Throughout this document, values are a machine-learned model's estimates of what the named functional would produce, not calculations or measurements. Some random noise has been added.

The best-site segregation energy (interface minus semiconductor interior) obtained with surrogate r2SCAN for one vanadium atom in an interstitial position sitting between the Ag (fcc) film and the Ge(001) surface (remark: an idealized interface) is -1.7 eV.
For the first-neighbour pair formed by Ga on a host lattice site and one Ta atom in an interstitial position in germanium (remark: all defects neutral), surrogate HSE06 gives the binding energy as 1.1 eV.
Note on one B atom in place of a host Si atom at the interface of YB12 on Si(110) (remark: an idealized interface): segregation energy per dopant atom with surrogate r2SCAN is -0.55 eV.
For HfSi on SiGe(001) with the Zn-on-Si substitution at the interface (remark: an idealized interface), the surrogate r2SCAN segregation energy (minimum dopant energy over interface sites minus its energy within the semiconductor) is -1.61 eV.
If surrogate r2SCAN+rVV10 is used for Al(001)/Al-ended aluminium diboride-type AlB2(0001) with 6.4 F atoms per square nanometre between film and substrate (remark: this method has passed no lab check, and failed one on pairs that react), the resulting work of separation (relaxed separated slabs minus the joined interface, per unit area, with the impurity on its preferred side) is 1.0 J/m2.
The surrogate HSE06 pair binding energy (neutral charge states, negative if unbound) for Zr at an interstitial site with one S atom in an interstitial position as its nearest neighbour in ZnTe (F-43m) is 2.5 eV.
This section concerns the N2AlV cluster in silicon, whose cluster binding energy (isolated neutral vacancy and dopants minus the neutral cluster) in surrogate HSE06 is 6.2 eV.
When Rh(111) in contact with zabuyelite-type Li2CO3(001) across an interface containing Cl at 0.62 monolayer coverage (remark: this method failed a lab check: a work of adhesion's change between two substrates) is treated with surrogate r2SCAN+rVV10, the interfacial work of separation (both surfaces relaxed, impurity retained by the one that binds it more strongly) is about 0.4 J/m².
Applied to one H atom in place of a host Si atom paired with a single Ga atom replacing Ge at nearest-neighbour distance in SiGe (F-43m), surrogate HSE06 gives the pair stabilization energy (energy saved by combining two neutral defects into a neutral complex) as 0.7 eV.
